Estimates from a network trained on simulations

[ML-r2SCAN and r2SCAN+rVV10] Cs6CdSe4 (P63mc): total (electronic + ionic) dielectric constant = 7.7